These calculated values have been blurred a little, so none is exact.

For the Be(0001)/rhombohedral perovskite-structured LaAlO<sub>3</sub>(10−14) interface (remark: this method failed its lab check), the work of interfacial separation per unit area expected from approximate r2SCAN+rVV10 is 1.24 J/m².
For Hg dissolved in Au at 650 K, the E<sub>seg</sub> at the most stable site expected from approximate r2SCAN is about -0.43 eV.
Checked the approximate r2SCAN+rVV10 with HSE06 band edges valence band step from CaSO<sub>4</sub> to Al<sub>2</sub>O<sub>3</sub> for a film of rhombohedral Al<sub>2</sub>O<sub>3</sub>(01-12) on orthorhombic CaSO<sub>4</sub>(010) and got about 0.67 eV.
In this work, the binding energy ((S<sub>O</sub>-S<sub>O</sub>)[0] from S<sub>O</sub>[0] + S<sub>O</sub>[0], positive = bound) for a pair made of S substituting for O and S substituting for O (S<sub>O</sub>–S<sub>O</sub>) in B4 zinc(II) oxide at the approximate HSE06 level is -0.1 eV.
Evaluating the (+/0) charge transition level below the CBM for Al on Si's site next to B on C's site in 3C-SiC (F-43m) (remark: at or just beyond a band edge in HSE06) with approximate HSE06 gives about 1.92 eV.
In approximate r2SCAN, the (0/2-) charge transition level above the VBM associated with a pair made of Sr substituting for Hf and Si substituting for Hf (Sr<sub>Hf</sub>–Si<sub>Hf</sub>) in polar orthorhombic hafnium dioxide (Pca2<sub>1</sub>) (remark: the host may rearrange around Si_Hf–Sr_Hf(0)) is 1.55 eV.
Based on approximate r2SCAN, the three-dimensional diffusion barrier (upper limit) for C migration by the interstitial mechanism in Ga2O3 (C2/m, β-phase, charge 0) is estimated at about 2.40 eV.
Approximate r2SCAN+rVV10 with HSE06 band edges | an In2Se3-tet/PtSTe heterobilayer | conduction band step from PtSTe to In<sub>2</sub>Se<sub>3</sub>-tet | about 0.1 eV
The short answer is that the approximate HSE06 (+/0) charge transition level below the CBM for Hf substituting for Y (Hf<sub>Y</sub>) in bixbyite yttrium(III) oxide is about 0.47 eV.
Turning to an In2Se3-tet/arsenene heterobilayer (remark: this method failed a lab check: barrier for holes), the approximate r2SCAN+rVV10 with HSE06 band edges valence band step from In<sub>2</sub>Se<sub>3</sub>-tet to arsenene amounts to -0.2 eV.
Estimated E(impurity at interface) − E(impurity in bulk Si) for Be substituting for Ge or Si at the Ge/Si(110) heterointerface (0.8×10¹⁴ per cm²) (approximate r2SCAN): about -1.1 eV.
Density functional theory with approximate HSE06 puts the binding energy ((Cl<sub>Se</sub>-O<sub>Se</sub>)[0] from Cl<sub>Se</sub>[0] + O<sub>Se</sub>[0], positive = bound) for a pair made of O substituting for Se and Cl substituting for Se (O<sub>Se</sub>–Cl<sub>Se</sub>) in 2H-tungsten(IV) selenide at about 0.25 eV.
